Within ML-r2SCAN, Li₂Cr₂O₇·2H₂O (P2₁) is found to have an estimated band gap of 3.09 eV.
Within ML-HSE06 with spin-orbit coupling where it matters, averaged at 300 K, Mg₂HgCdS₄ (Pmm2) (carriers: both) is found to have a HSE06 mean hole effective mass mh* of 1.03 m_e.
Within ML-r2SCAN+rVV10 with HSE06 band edges, Cmcm YGe(001) on Imma SiB3(010) (remark: this method failed a lab check) is found to have an electron injection barrier of 0.72 eV.
Within ML-r2SCAN, PdCrSnO₆ (P4₂nm) is found to have an estimated band gap of 0.37 eV.
a film of Pt(111) on fluorite-structured SrF₂(111) was studied in ML-r2SCAN+rVV10 with HSE06 band edges, where its electron injection barrier equals 4.73 eV.
CaYSc₅Sn₂Au₄ (P1) was studied in ML-r2SCAN, where its estimated band gap equals 0.00 eV.
Within ML-r2SCAN, amorphous Zn47P25V19Sn9 oxide (remark: a learned potential made the glass) is found to have a dielectric constant κ (static) of 11.0.
amorphous As59Y27Sr14 oxide was studied in ML-r2SCAN+rVV10 (remark: a learned potential made the glass), where its Young's modulus (Y) equals 64 GPa.
A nickel-on-tantalum substitution (Ni_Ta) in TaOBr₃ (P4₂/mnm) (in the growth that favours it most) was studied in ML-r2SCAN with HSE06 band edges (remark: further charges may be stable), where its defect formation energy at mid-gap equals 2.56 eV.
Within ML-r2SCAN, HfTiZn₃ (Cmcm) is found to have a shear modulus μ of 69 GPa.
Within ML-r2SCAN+U, K₄V₂FeCl₁₂ (P31m) is found to have an estimated band gap of 1.09 eV.
the Cu₃Ge(112̄0) surface (P6₃cm) was studied in ML-RPBE, where its RPBE ΔE_ads(*H) equals -0.09 eV.
Within ML-r2SCAN+rVV10, monolayer PtS2 on Hf(10-10) is found to have an energy per unit area to separate the interface into unrelaxed slabs of 6.37 J/m².
amorphous Sc0.6Ta0.4O1.9 on GaP was studied in ML-r2SCAN with hybrid band edges (remark: a learned potential made the glass; this method failed a lab check), where its barrier height for electrons going from the semiconductor to the insulator equals 1.11 eV.
amorphous silicon aluminum oxynitride (Al/(Si+Al) = 0.06, N/(N+O) = 0.05) was studied in ML-r2SCAN (remark: a learned potential made the glass), where its dielectric constant κ (static) equals 4.10.
Within ML-HSE06 with spin–orbit coupling, In0.625Al0.375As0.625Sb0.375/In0.4375Ga0.5625As0.4375Sb0.5625 on MgSe0.1875Te0.8125(110) (remark: this method failed a lab check) is found to have a barrier height for holes going from the first layer to the second layer of -0.23 eV.
Within ML-r2SCAN, PtCuB₂ (Ibam) is found to have a ΔEf of 0.00 eV/atom.
a-Al₀.₇₆Ba₀.₁₉Si₀.₀₅O₁.₄₃ was studied in ML-r2SCAN+rVV10 (remark: a learned potential made the glass), where its Young's modulus (Y) equals 93 GPa.
Within ML-r2SCAN+rVV10, the La₃Ni₄Zn₇(201̄) surface (C2/m) is found to have a work function Φ of 3.45 eV.
Within ML-r2SCAN+rVV10 with HSE06 band edges, trigonal La₂O₃(0001) on top of tetragonal CuAlS₂(110) is found to have a barrier height for holes going from the film to the substrate of -1.77 eV.
The (001) surface of BeGeAs (P4/nmm) was studied in ML-RPBE, where its RPBE ΔE_ads(*H) equals 0.07 eV.
Pm-3m ScPt(110) on F-43m CuI(111)B, fit 3 was studied in ML-r2SCAN+rVV10 with HSE06 band edges (remark: this method failed a lab check), where its electron injection barrier equals 1.40 eV.
Within ML-r2SCAN, Zn10(PO4)6Se (P-3) (remark: without LO-TO splitting) is found to have a highest optical phonon frequency at Γ of 1149 cm^-1.
Within ML-r2SCAN, K₇SeF₅ (Cmcm) is found to have a ΔEf of -2.52 eV/atom.